Approximate values: calculated results with some random noise added.

This section concerns P for Si in plane 4 (site 1, with 4 Si as neighbours) at a contact of amorphous Pt0.50Si0.50 on Si, sample 3, whose segregation energy from the bulk in approximate r2SCAN (Ansatz, on VASP's structure, spin orbit: False) is -0.68 eV.
For P at film void site 1 (neighbors Ti ×4, Ge ×2, Si ×1) in a-Ti$_{0.62}$(Si,Ge)0.38/Si$_{0.5}$Ge$_{0.5}$ contact stack sample #4, approximate r2SCAN (VASP, relaxed, k points: 4) gives the segregation energy from the bulk as about -1.24 eV.
The approximate r2SCAN (VASP, unrelaxed) data give the segregation energy from the bulk for Ga for Si in plane 3 (site 3, with 4 Si as neighbours) at a contact of amorphous Ni0.50Si0.50 on Si, sample 4 as -0.35 eV.
Q: What is the approximate HSE06 (VASP, unrelaxed, k points: 2) segregation energy from the bulk for the As_Si defect at film site 11 of Si/a-Ti$_{0.62}$Si$_{0.38}$ interface sample 2 (coordination environment: 6 Ti, 2 Si)? A: about -0.7 eV.
Question: For Sn substituting for Ge in plane 1 at the interface of amorphous Ti$_{0.62}$(Si,Ge)0.38 on Si$_{0.5}$Ge$_{0.5}$ (site 3, with 3 Ti, 1 Ge and 2 Si neighbors, sample 3), what is the segregation energy from the bulk in approximate HSE06 with spin–orbit coupling? Answer: -0.04 eV.
Note on substitutional As at the Ge site with 5 Ti and 2 Si neighbours (site 6) in the amorphous layer of the a-Ti$_{0.50}$(Si,Ge)0.50/Si$_{0.5}$Ge$_{0.5}$ contact (sample 6): segregation energy from the bulk with approximate HSE06 with spin–orbit coupling is about -1.2 eV.
Using approximate HSE06 with spin–orbit coupling, we find that the segregation energy from the bulk for P for Si in plane 5 (site 1, with 4 Si as neighbours) at a contact of amorphous Co0.50Si0.50 on Si, sample 1 is -0.85 eV.
In this work, the segregation energy from the bulk for the As-on-Si defect in atomic layer 4 (site 1, next to 4 Si atoms) of the Si/amorphous Ti$_{0.33}$Si$_{0.67}$ junction, sample 3 at the approximate r2SCAN (Ansatz, on VASP's structure) level is about -0.42 eV.
For a system consisting of Ga for Si in plane 1 (site 5, with 2 Ti and 3 Si as neighbours) at a contact of amorphous Ti0.50Si0.50 on Si, wide sample 9, the approximate r2SCAN (VASP, unrelaxed, k points: 3) segregation energy from the bulk is about -0.96 eV.
What does approximate HSE06 with spin–orbit coupling give for the segregation energy from the bulk of P substituting for Si in atomic layer 1 (site 3, coordinated by 1 Ti, 1 Ge and 2 Si) in sample 1 of an amorphous Ti$_{0.50}$(Si,Ge)0.50 contact on Si$_{0.5}$Ge$_{0.5}$? -1.0 eV.
Approximate r2SCAN (VASP, relaxed, cells: 2, spin orbit: False) | Sb for Si in plane 2 (site 1, with 4 Si as neighbours) at a contact of amorphous Pt0.50Si0.50 on Si, sample 4 | segregation energy from the bulk | -1.21 eV
For the In-on-Si defect in atomic layer 2 (site 1, next to 4 Si atoms) of the Si/amorphous Pt$_{0.50}$Si$_{0.50}$ junction, sample 3, we find the approximate r2SCAN (VASP, relaxed, spin orbit: False) segregation energy from the bulk to be about -0.36 eV.
